Rough figures, taken from calculations and perturbed at random

Compound; Space group; Case; Functional; Remark; Result
bixbyite indium oxide; -; W_i diffusion, q=+4; approximate HSE06; "In r2SCAN a form with the displaced host atom further from the guest, or the host further rearranged, lies up to 1.2 eV below the lowest compact form; If the spin changes on the way, to 2 unpaired electrons, the barrier in r2SCAN could be as low as 1.58 eV; If the spin changes on the way, to 2 unpaired electrons, the barrier in HSE06 could be as low as 1.50 eV"; energy barrier for three-dimensional migration 2.02 eV
monoclinic zirconia; P2_1/c, monoclinic; complex of a germanium atom occupying a zirconium lattice site and an oxygen monovacancy; approximate HSE06; -; complex binding energy (positive means attraction) for (Ge_Zr–V_O)⁺² from Ge_Zr⁰ + V_O⁺² 1.05 eV
zinc blende ZnS; F-43m, cubic; complex of a sodium atom occupying a zinc lattice site and a hydrogen interstitial; approximate HSE06; -; transition level ε(0/−2) measured from the VBM 2.49 eV
c-boron nitride; -; complex of a magnesium atom occupying a boron lattice site and a boron monovacancy; approximate HSE06; Mg_B–v_B can rearrange into a lower defect; transition level ε(−1/−2) measured from the VBM 3.11 eV